ML-r2SCAN with HSE06 band edges gives PtTe on 6H-SiC(000-1) (remark: this method failed a lab check) an electron barrier of 1.3 eV.